Estimates for ideal, clean interfaces

## Pm-3m NdCd(111) on P63/mmc Cd(0001)
estimated r²SCAN+rVV10 results
work of separation: 1.59 J/m²

## Pnnm RuSb2(110) on P-43m Cu3TaS4(110)
estimated r²SCAN+rVV10 results
work of separation: 0.78 J/m²

## CaMg2N2(0001) (P-3m1) grown on KLaTe2(0001) (R-3m)
estimated r²SCAN+rVV10 results
work of separation: 0.26 J/m²

## Fm-3m Ir(110) on R3c BiAlO3(11-20)
estimated r²SCAN+rVV10 results
remark: this method failed a lab check: work of separation
work of separation: 2.28 J/m²

## BaCeO3(010) (Pnma) grown on FeAs2(101) (Pnnm)
estimated r²SCAN+rVV10 results
work of separation: 1.2 J/m²

## NbAs(001) (I41md) grown on Nb4N5(100) (I4/m)
estimated r²SCAN+rVV10 results
work of separation: 3.26 J/m²

## F-43m ZnSe(110) on P4/nmm BiOBr(001)
estimated r²SCAN+rVV10 results
work of separation: 0.23 J/m²

## LiAlGe(110) (F-43m) grown on C(100) (Fd-3m)
estimated r²SCAN+rVV10 results
work of separation: 3.44 J/m²

## In(101) (I4/mmm) grown on Ni2In3(0001) (P-3m1)
estimated r²SCAN+rVV10 results
work of separation: 1.6 J/m²

## Ni3P(100) (I-4) grown on XeF3(11-1) (P21/c)
estimated r²SCAN+rVV10 results
remark: this method failed a lab check: work of separation
work of separation: 3.08 J/m²

## P4mm BaTiO3(100) on Pnma ThS2(100)
estimated r²SCAN+rVV10 results
work of separation: 0.57 J/m²

## SrMg(100) (Pm-3m) grown on TiAlN2(110) (P4/mmm) [rock salt (100)]
estimated r²SCAN+rVV10 results
work of separation: 1.27 J/m²

## Al(110) (Fm-3m) grown on FeP2(010) (Pnnm)
estimated r²SCAN+rVV10 results
remark: this method failed a lab check: work of separation
work of separation: 1.92 J/m²

## Pm-3m ThTe(110) on R-3c Ni3C(10-14)
estimated r²SCAN+rVV10 results
work of separation: 3.44 J/m²

## Ti(10-10) (P63/mmc) grown on W(110) (Im-3m)
estimated r²SCAN+rVV10 results
work of separation: 5.94 J/m²

## BaZnO2(10-12) (P3121) grown on CuCrO2(01-12) (R-3m)
estimated r²SCAN+rVV10 results
work of separation: 1.54 J/m²